# ML estimates for real and hypothetical materials (not simulated directly)

- RuAl(110)/orthorhombic perovskite-type LaScO3(010): ML-r2SCAN+rVV10 with HSE06 band edges ΦBn 2.91 eV
- Sb(0001)/orthorhombic perovskite-type YAlO3(100): ML-r2SCAN+rVV10 with HSE06 band edges ΦBn 3.80 eV
- Al(001) on LiF(110) (rock salt structure): ML-r2SCAN+rVV10 with HSE06 band edges ΦBn 4.96 eV
- Cu(001) on SnO2(101) (rutile structure): ML-r2SCAN+rVV10 with HSE06 band edges ΦBn -0.05 eV
- Pd(001) on HfO2(210) (polar orthorhombic hafnia structure): ML-r2SCAN+rVV10 with HSE06 band edges ΦBn 3.30 eV
- Os(0001) on SrMoO4(001) (scheelite structure): ML-r2SCAN+rVV10 with HSE06 band edges ΦBn 1.17 eV
- CuAu(101)/thortveitite-type Y2Si2O7(110): ML-r2SCAN+rVV10 with HSE06 band edges ΦBn 2.89 eV
- Cr(110)/rock salt-type MgO(001): ML-r2SCAN+rVV10 with HSE06 band edges ΦBn 2.91 eV
- Al(111)/K2NiF4-type Sr2TiO4(001): ML-r2SCAN+rVV10 with HSE06 band edges ΦBn -0.16 eV
- AgMg(110) on LaScO3(001) (orthorhombic perovskite structure): ML-r2SCAN+rVV10 with HSE06 band edges ΦBn 1.89 eV
- Re(0001)/fluorite-type BaF2(111): ML-r2SCAN+rVV10 with HSE06 band edges ΦBn 3.20 eV
- Ga(010)/sinoite-type Si2N2O(010): ML-r2SCAN+rVV10 with HSE06 band edges ΦBn 4.04 eV